Every entry in this file is a machine-learned estimate of what the listed functional would return, not a calculated or measured result. Some random noise has been added.

The segregation energy (final minus initial energy as the dopant leaves the semiconductor interior for the best interface site) for an interstitial tungsten atom at the plane of contact between CaSi (CrB type) and SiGe(100) (remark: an idealized interface), according to ML-predicted r2SCAN, is -1.41 eV.
If you need the interface segregation energy (referenced to the dopant inside the semiconductor, negative if the best interface site attracts it) for sulfur substituting for Ge at the Ge(100) face beneath a layer of ZrSi (remark: an idealized interface), ML-predicted r2SCAN gives -3.28 eV.
Note on aluminum at a site normally held by Si at the boundary between Si(100) and a film of RhSi (remark: an idealized interface): interfacial segregation energy (energy at the preferred interface site, taking the semiconductor interior as zero) with ML-predicted r2SCAN is -1.5 eV.
Our ML-predicted HSE06 estimate of the binding energy E_b (isolated defects minus complex) for neutral defects for the sodium-sulfur pair (Na_i–S_i) in elemental silicon (Si) is 1.2 eV.
According to ML-predicted HSE06, the binding energy (energy released on pairing) for neutral defects for a complex of a zirconium vacancy defect and sulfur on the oxygen site in monoclinic zirconia equals about 5.1 eV.
Result for an overlayer of Al(111) on β-silicon nitride-structured Si3N4(10-10) with manganese impurities at 5.7e14 cm⁻² at the buried interface (remark: not checked against measurements), ML-predicted r2SCAN level, film-substrate work of separation (including relaxation, with the impurity remaining on the surface where it is more stable): about 2.83 J/m2.
Entry for iron at an interstitial site adjacent to a vanadium-for-aluminum substitution in aluminum nitride: ML-predicted HSE06 association energy (neutral pair from neutral constituents, > 0 is attractive) = 0.8 eV.
If ML-predicted HSE06 is used for the vacancy-dopant cluster Sb4V in diamond-cubic Ge (Fd-3m) with an extra titanium atom between lattice sites attached, the resulting incremental binding energy (separate cluster and interstitial minus the combined complex, all neutral) is about 1.5 eV.
The ML-predicted HSE06 value of the binding energy Eb (neutral defects, > 0 is attractive) for a nearest-neighbor Ru_Cu–Hf_i pair in cuprite (dicopper oxide) is 1.6 eV.
Q: What is the ML-predicted r2SCAN relaxed work of separation (cost per unit area of detaching the film, with the impurity on the more favourable face) for the Rh(111)/TiSi(110) interface with 3.6e14 carbon atoms per square centimetre (remark: not checked against measurements)? A: 3.57 J/m2.
Modelling Y(0001) in contact with MoB(112) across an interface containing fluorine impurities at 6.1e14 cm⁻² (remark: not checked against measurements) with ML-predicted r2SCAN, one finds that the interfacial work of separation is 2.7 J/m2.
For the association energy for neutral pair from neutral constituents (isolated defects minus complex) for the Si(Cu)–O(i) pair in cuprite Cu2O, the ML-predicted HSE06 value is 3.1 eV.
The ML-predicted HSE06 binding energy (positive if they attract) (between neutral defects) for substitutional copper neighboring the vanadium interstitial in Ge is 2.2 eV.
Going by ML-predicted HSE06, the pair binding energy for neutral defects (energy cost of separating the pair) for a complex of a selenium-for-arsenic substitution and hafnium at an interstitial site in GaAs (gallium arsenide) should be 0.3 eV.
